Machine-learning estimates, not calculations

## monoclinic zirconium oxide (P2₁/c, no. 14), Mn interstitial defect paired with Ta replacing Zr
surrogate HSE06 results
remark: shallow levels aren't counted
ε(+2/+1) − E_v: 3.29 eV

## alpha-SnO (P4/nmm), Cl on O's site next to Y on Sn's site
estimated HSE06 results
complex binding energy (p-type limit, E_F = E_v, positive means attraction): -0.28 eV

## anatase titania, W replacing Ti paired with La replacing Ti
estimated HSE06 results
remark: shallow levels aren't counted
ε(+1/0) − E_v: 3.3 eV

## wurtzite beryllia, Zrᵢ migration, +2 charge state
ML-estimated r²SCAN results
migration barrier: 1.7 eV

## 4H-carborundum, Li interstitial defect paired with Te replacing C
ML-HSE06 results
complex binding energy (p-type limit, E_F = E_v, positive means attraction): -0.54 eV

## HfSiO4 (I41/amd), Al on Si's site next to B on Si's site
surrogate HSE06 results
complex binding energy (neutral pair from neutral constituents, positive means attraction): 1.1 eV

## diamond cubic elemental silicon, F interstitial defect paired with a Cu interstitial defect
estimated HSE06 results
complex binding energy (p-type limit, E_F = E_v, positive means attraction): -0.2 eV

## zinc-blende gallium(III) phosphide (F4̄3m, no. 216), Zn replacing Ga paired with Re replacing Ga
estimated HSE06 results
complex binding energy (neutral pair from neutral constituents, positive means attraction): 1.41 eV

## wurtzite gallium(III) nitride, Zr replacing Ga paired with Sn replacing Ga
ML-predicted HSE06 results
complex binding energy ((Sn_{Ga}-Zr_{Ga})⁰ formed from Sn_{Ga}⁺¹ + Zr_{Ga}⁺¹ + 2 e⁻, positive means attraction): -0.28 eV

## rutile germanium oxide, Nᵢ migration, +3 charge state
ML-estimated r²SCAN results
migration barrier: 1.59 eV

## monoclinic HfO2 (P21/c), Be on Hf's site next to Ti on Hf's site
ML-HSE06 results
complex binding energy (neutral pair from neutral constituents, positive means attraction): 0.44 eV

## Cu2O (Pn-3m), interstitial Cr next to interstitial Li
surrogate HSE06 results
complex binding energy (E_F = E_v + E_g/2, positive means attraction): -0.15 eV